| formula | functional | remark | unrelaxed work of separation [J/m²] |
|---|---|---|---|
| TaTc gate electrode on Al2O3, interfacial oxygen 2 nm⁻² | ML-r2SCAN | a learned potential made the glass | 2.54 |
| Au3Ti gate electrode on HfSiO4, interfacial oxygen 4.5 nm⁻² | ML-r2SCAN | a learned potential made the glass | 2.15 |
| In3Rh gate electrode on SiO2 | ML-r2SCAN | a learned potential made the glass | 0.05 |
| largely disordered PtY on amorphous HfO2 with 2 O/nm² between them | ML-r2SCAN | a learned potential made the glass | 3.81 |